Machine-learning estimates, not calculations

ML-r2SCAN meta-GGA gives migration of the Co_N–Vac_N pair in rock-salt titanium mononitride a migration barrier of 3.43 eV.
surrogate r2SCAN meta-GGA predicts that diffusion of interstitial magnesium in 3C-carborundum (doubly positive) has a migration barrier of 2.55 eV.
estimated r2SCAN meta-GGA gives diffusion of interstitial germanium in rhombohedral lithium metatantalate (net charge 0) a migration barrier of 0.77 eV.
estimated r2SCAN meta-GGA gives diffusion of interstitial phosphorus in bulk 2H-molybdenum(IV) sulfide (singly positive) a migration barrier of 0.93 eV.
estimated r2SCAN meta-GGA predicts that diffusion of interstitial sulfur in rhombohedral yttrium oxide fluoride (doubly positive) has a migration barrier of 1.41 eV.
ML-estimated HSE06 hybrid DFT gives diffusion of interstitial nitrogen in cuprite dicopper oxide (singly negative) a migration barrier of 1.15 eV.
surrogate r2SCAN meta-GGA predicts that diffusion of interstitial cobalt in zinc-blende ZnTe (singly positive) has a migration barrier of 0.5 eV.
estimated HSE06 hybrid DFT gives diffusion of interstitial molybdenum in rutile germanium oxide (doubly positive) a migration barrier of 1.55 eV.
ML-estimated r2SCAN meta-GGA predicts that diffusion of interstitial ruthenium in corundum aluminium oxide (triply positive) has a migration barrier of 4.08 eV.
surrogate HSE06 hybrid DFT gives migration of the Ni_Ti–Vac_Ti pair in rutile titania (doubly positive) a migration barrier of 2.07 eV.
estimated r2SCAN meta-GGA gives La migration by the interstitial mechanism in WSe2 [P63/mmc] (bulk 2H, charge +3) a migration barrier of 1.61 eV.
ML-HSE06 hybrid DFT predicts that migration of the Nb_In–Vac_In pair in bixbyite indium sesquioxide (singly negative) has a migration barrier of 3.22 eV.
ML-estimated r2SCAN meta-GGA predicts that the Re–vacancy pair moving on the Sn sublattice in rutile stannic oxide (charge state -1) has a migration barrier of 3.87 eV.
surrogate HSE06 hybrid DFT gives diffusion of interstitial silicon in zinc-blende aluminium arsenide (net charge +4) a migration barrier of 2 eV.
ML-estimated r2SCAN meta-GGA predicts that migration of the P_O–Vac_O pair in polar orthorhombic hafnium dioxide (singly positive) has a migration barrier of 1.75 eV.
surrogate r2SCAN meta-GGA predicts that diffusion of interstitial gallium in diamond-cubic elemental silicon (singly negative) has a migration barrier of 0.9 eV.
surrogate HSE06 hybrid DFT predicts that diffusion of interstitial hafnium in zircon-type ZrSiO4 (net charge +4) has a migration barrier of 1.16 eV.
estimated r2SCAN meta-GGA gives migration of the As_Zn–Vac_Zn pair in wurtzite zinc(II) oxide (singly negative) a migration barrier of 1.98 eV.
ML-r2SCAN meta-GGA predicts that diffusion of interstitial boron in garnet Y3Al5O12 (singly negative) has a migration barrier of 1.51 eV.
surrogate r2SCAN meta-GGA gives diffusion of interstitial fluorine in zinc-blende cadmium(II) telluride (singly positive) a migration barrier of 0.76 eV.
ML-r2SCAN meta-GGA predicts that diffusion of interstitial antimony in diamond-cubic germanium (singly negative) has a migration barrier of 0.89 eV.
ML-HSE06 hybrid DFT predicts that diffusion of interstitial hafnium in zinc-blende ZnS (doubly positive) has a migration barrier of 1.27 eV.
ML-estimated HSE06 hybrid DFT gives diffusion of interstitial niobium in wurtzite gallium(III) nitride (triply positive) a migration barrier of 1.73 eV.
estimated r2SCAN meta-GGA predicts that diffusion of interstitial iron in ordered zinc-blende In0.5Ga0.5As (triply positive) has a migration barrier of 0.76 eV.
estimated r2SCAN meta-GGA gives migration of the Re_Ta–Vac_Ta pair in rock-salt tantalum monocarbide a migration barrier of 4.97 eV.
ML-HSE06 hybrid DFT predicts that diffusion of interstitial silicon in monoclinic zirconium oxide (doubly negative) has a migration barrier of 1.94 eV.
ML-r2SCAN meta-GGA predicts that diffusion of interstitial phosphorus in wurtzite beryllia (net charge +5) has a migration barrier of 3.56 eV.
surrogate HSE06 hybrid DFT predicts that Cr migration by the interstitial mechanism in InP [F-43m] (zinc-blende, charge +2) has a migration barrier of 1 eV.
ML-r2SCAN meta-GGA predicts that Fe migration by the interstitial mechanism in Sc2O3 [Ia-3] (bixbyite, charge +3) has a migration barrier of 1.51 eV.
estimated r2SCAN meta-GGA gives migration of the Te_Si–Vac_Si pair in C54 titanium disilicide a migration barrier of 1.18 eV.
surrogate HSE06 hybrid DFT gives migration of the Ti_B–Vac_B pair in zinc-blende boron monoarsenide (doubly positive) a migration barrier of 4.01 eV.
surrogate HSE06 hybrid DFT gives migration of the As_Mg–Vac_Mg pair in rock-salt magnesia (singly positive) a migration barrier of 3.03 eV.